Neural-network predictions for materials that may not exist.

ML-r2SCAN meta-GGA gives Y2Zn (I4/mmm) a bulk modulus of 52 GPa.

ML-r2SCAN meta-GGA predicts that C2Nb4P (P4/m) has a bulk modulus of 235 GPa.

ML-r2SCAN meta-GGA gives CeHgO3Rb (Amm2) a bulk modulus of 49 GPa.

ML-r2SCAN meta-GGA predicts that GeNb8Rh23 (P4/mmm) has a bulk modulus of 272 GPa.